Machine-learning estimates, not calculations

estimated r²SCAN+rVV10 run on AgInSe₂(101) covered by PdCoO₂(0001) (remark: this method failed a lab check: work of separation) finished: work of separation = 2.51 J/m²
estimated r²SCAN+rVV10 run on PdTe(10-10) covered by TaB(010) finished: work of separation = 3.52 J/m²
estimated r²SCAN+rVV10 run on Pm(0001) covered by NdSb(100) finished: work of separation = 1.64 J/m²
estimated r²SCAN+rVV10 run on Ba₂CaWO₆(110) covered by Pd₃Sn(110) (remark: this method failed a lab check: work of separation) finished: work of separation = 1.28 J/m²
estimated r²SCAN+rVV10 run on YZn(100) covered by Fe(100) finished: work of separation = 3.22 J/m²
estimated r²SCAN+rVV10 run on Ta₃B₂(100) covered by PtSn(10-11) finished: work of separation = 3.69 J/m²
estimated r²SCAN+rVV10 run on Pm-3m LuPd(100) on Pm-3m TmMg(100) finished: work of separation = 3 J/m²
estimated r²SCAN+rVV10 run on PbF₂(111) covered by Pd(111) (remark: this method failed a lab check: work of separation) finished: work of separation = 0.8 J/m²
estimated r²SCAN+rVV10 run on YSi(001) covered by TiSi₂(001) [Fddd] finished: work of separation = 2.07 J/m²
estimated r²SCAN+rVV10 run on TiB₂(10-12) covered by LaSe(100) finished: work of separation = 2.2 J/m²
estimated r²SCAN+rVV10 run on TaS₃(10-2) covered by Fe₃Si(110) finished: work of separation = 1.53 J/m²
estimated r²SCAN+rVV10 run on NaF(001)–Cu₃Au(111) interface (remark: this method failed a lab check: a work of adhesion's change between two substrates) finished: work of separation = 0.4 J/m²
estimated r²SCAN+rVV10 run on Ti₂GaC(0001) covered by Hf₂Si(211) finished: work of separation = 4.12 J/m²
estimated r²SCAN+rVV10 run on WB₂(0001) covered by YB₄(100) finished: work of separation = 3.25 J/m²
estimated r²SCAN+rVV10 run on Nb₅Te₄(100) covered by HgPo(110) finished: work of separation = 0.82 J/m²
estimated r²SCAN+rVV10 run on NaLuS₂(10-14) covered by Bi₂S₃(100) finished: work of separation = 0.44 J/m²
estimated r²SCAN+rVV10 run on P63/mmc Dy(10-10) on R-3m RbSmSe2(10-14) (remark: this method failed a lab check: work of separation) finished: work of separation = 1.14 J/m²
estimated r²SCAN+rVV10 run on Mo₅Si₃(100) covered by Ta(110) finished: work of separation = 4.75 J/m²
estimated r²SCAN+rVV10 run on P-43m Cu3NbSe4(110) on Fm-3m AgCl(100) finished: work of separation = 0.59 J/m²
estimated r²SCAN+rVV10 run on Ni₃Sn₄(100) covered by Cr₃C(011) finished: work of separation = 4.05 J/m²
estimated r²SCAN+rVV10 run on InSb(111)A covered by VRh₃(111) (remark: this method failed a lab check: work of separation) finished: work of separation = 2.64 J/m²
estimated r²SCAN+rVV10 run on ZrW₂(110) covered by Mo₂GaC(10-10) finished: work of separation = 3.93 J/m²
estimated r²SCAN+rVV10 run on Y₅Ge₃(10-10) covered by ThGe(100) finished: work of separation = 1.94 J/m²
estimated r²SCAN+rVV10 run on P63/mmc Ti3SiC2(0001) on Im-3m Cs(110) finished: work of separation = 1.23 J/m²
estimated r²SCAN+rVV10 run on Co₂Si(100) covered by Zr₅Ge₃(10-10) finished: work of separation = 4.95 J/m²
estimated r²SCAN+rVV10 run on Pm-3m BaMoO3(110) on Pbca PdSe2(001) (remark: this method failed a lab check: work of separation) finished: work of separation = 0.75 J/m²
estimated r²SCAN+rVV10 run on ZnSb(010) covered by Cu(100) (remark: this method failed a lab check: work of separation) finished: work of separation = 1.78 J/m²
estimated r²SCAN+rVV10 run on Y₅Ge₃(0001) covered by HfB₂(0001) finished: work of separation = 3.4 J/m²
estimated r²SCAN+rVV10 run on ZrRu(111) covered by hexagonal NbN(10-11) finished: work of separation = 4.29 J/m²
estimated r²SCAN+rVV10 run on ZrC(100) covered by YH₂(111) finished: work of separation = 2.04 J/m²
estimated r²SCAN+rVV10 run on MgAl₂Se₄(0001) covered by Nb₃B₄(001) (remark: this method failed a lab check: work of separation) finished: work of separation = 1.13 J/m²
estimated r²SCAN+rVV10 run on fcc Co(110) covered by YAg(110) finished: work of separation = 3.59 J/m²